Surrogate-model predictions

estimated HSE06 gives a V_Si vacancy beside a strontium atom occupying a silicon site in sinoite (Si2N2O) (remark: shallow levels aren't counted) a transition level above valence band (-4/-5) of 4.8 eV.

ML-predicted HSE06 predicts that a nearest-neighbor pair of a Br_O substitution and an Ag atom occupying a Ga site in monoclinic Ga2O3 (remark: shallow levels aren't counted) has a E(+2/+1) − E_VBM of 0.35 eV.

ML-predicted HSE06 predicts that Ba on Zr's site next to Cl on O's site in monoclinic ZrO2 in P21/c has a binding energy (positive if they attract) (Fermi level at mid-gap) of 1.1 eV.

estimated HSE gives vanadium migration by the interstitial mechanism in SiGe in F-43m (ordered zinc-blende, charge +1) a migration barrier of 1.14 eV.

ML-r2SCAN predicts that Pt(i) in charge state +1 in Al2O3 (θ-phase) has a migration energy of 0.64 eV.

ML-predicted r2SCAN predicts that the interstitial Mn atom carrying total charge +3 in LaAlO3 (rhombohedral) has an energy barrier for diffusion (excluding formation) of 1.43 eV.

ML-HSE predicts that a vanadium interstitial paired with a chlorine interstitial in wurtzite zinc oxide (remark: shallow levels aren't counted) has an E_CBM - E(3+/2+) of 1.2 eV.

ML-estimated HSE06 predicts that I occupying one O site paired with one C atom in an interstitial position at nearest-neighbour distance in monoclinic HfO2 has a pair binding energy (I_O(+3) + C_i(+4) → I_O–C_i(+7)) of -1.83 eV.

estimated r2SCAN predicts that S on O moving with a neighbouring V_O [+2] in Y2O3 in Ia-3 (bixbyite) has a migration barrier of 1.63 eV.

estimated HSE06 predicts that In on the Ga site next to a missing Ga atom in wurtzite GaN in P63mc has a binding energy for all-neutral constituents of 0.11 eV.

ML-HSE06 predicts that a single F interstitial and the Se_S substitutional defect on neighbouring sites in bulk 2H-MoS2 has a binding energy (positive if they attract) (between neutral defects) of -0.03 eV.

ML-HSE06 predicts that a nearest-neighbor pair of F replacing an O atom and a C_Sn substitution in alpha-SnO in P4/nmm has a binding energy in the neutral charge state of 0.56 eV.

ML-HSE06 predicts that the Sn_Si substitutional defect and an interstitial Cr atom on neighbouring sites in β-Si3N4 (remark: shallow levels aren't counted) has a CBM-referenced depth of ε(+1/0) of 2.72 eV.

ML-estimated HSE06 gives F on O's site next to Fe on Cu's site in cuprite Cu2O (remark: shallow levels aren't counted) an energy of the +1/0 transition above the valence band top of 0.22 eV.

surrogate HSE06 predicts that the Sb_Si-Fe_i complex in alpha-quartz SiO2 (remark: shallow levels aren't counted) has a transition level for 0/-1 relative to the VBM of 5.55 eV.

surrogate HSE06 gives Zr on Ga's site next to interstitial vanadium (V, which isn't a vacancy) in InGaZnO4 in P2/m (an ordered alloy) a binding energy E_b ((Zr_{Ga}–vanadium_{i})³⁺ formed from Zr_{Ga}¹⁺ + vanadium_{i}²⁺, positive means attraction) of -0.53 eV.

estimated HSE06 gives Mn at an interstitial site as a nearest neighbour of the Au-on-Si substitution in 4H-SiC (remark: shallow levels aren't counted) a +1/0 charge-state transition energy above the VBM of 0.91 eV.

ML-predicted HSE06 predicts that a nearest-neighbor pair of a P_F substitution and O replacing a F atom in fluorite CaF2 (remark: shallow levels aren't counted) has a +2/+1 thermodynamic level (from VBM) of 3.72 eV.

ML-HSE06 gives a complex of Zn in place of one Ge atom and a V_Ge vacancy in germanium (remark: shallow levels aren't counted) a transition level below conduction band (0/-1) of 0.69 eV.

ML-predicted HSE06 predicts that a nearest-neighbor pair of a Cu atom at an interstitial site and interstitial Co in α-BeO has a binding energy of the -2 complex of 1.01 eV.

estimated HSE06 predicts that the nearest-neighbour configuration of the Li interstitial and interstitial Fe in diamond cubic Si in Fd-3m (remark: shallow levels aren't counted) has a E(+2/+1) − E_VBM of 0.31 eV.

ML-predicted HSE06 predicts that a complex of a vacancy on the Zr site and the Zr vacancy in Hf0.5Zr0.5O2 in hafnia's polar orthorhombic form, with Hf and Zr in alternate (001) planes has an association energy for v_Zr(-2) + v_Zr(-2) → v_Zr–v_Zr(-4) of 1.02 eV.

surrogate r2SCAN predicts that the C interstitial with charge +2 in zinc-blende ZnTe has a migration barrier of 0.67 eV.

estimated HSE06 gives O substituting for N next to Y in place of one Al atom in wurtzite AlN a binding energy (positive if they attract) (between neutral defects) of 0.92 eV.

estimated HSE06 predicts that Nb occupying one Al site and substitutional Re on the Al site on neighbouring sites in cubic AlAs (remark: shallow levels aren't counted) has a +1/0 transition level relative to the CBM (downward) of 0.97 eV.

ML-estimated HSE06 gives Se on P's site next to a vacancy of Ga in zinc-blende GaP a binding energy (positive if they attract) (Se_P(+1) + v_Ga(-1) → Se_P–v_Ga(0)) of 1.12 eV.

ML-HSE06 gives a complex of Ge replacing a C atom and Li substituting for C in diamond (C) (remark: shallow levels aren't counted) a -1/-2 level, VBM-referenced of 5.01 eV.

estimated r2SCAN predicts that interstitial Cr carrying total charge +4 in quartz-type GeO2 has a migration barrier of 1.05 eV.

estimated r2SCAN gives Zr substituting B and migrating via a B vacancy, q = -2 in BAs (zinc-blende) a migration energy of 3.77 eV.

ML-estimated HSE06 gives the La-on-In substitution paired with a single Ni interstitial at nearest-neighbour distance in bixbyite In2O3 in Ia-3 a charge-conserving binding energy for La_In(0) + Ni_i(+1) → La_In–Ni_i(+1) of 0.1 eV.

surrogate HSE06 gives Lu on Zn's site next to interstitial Be in zinc-blende ZnSe a binding energy of the +1 complex of 0.32 eV.

surrogate HSE06 gives F on the O sublattice with substitutional C on the Sc site as its nearest neighbour in cubic Sc2O3 in Ia-3 a neutral binding energy of 2.64 eV.